monoclinic Mg(NTe3)3 [Cc, No. 9]
functional: ML-r²SCAN
largest principal value of ωp: 1.41 eV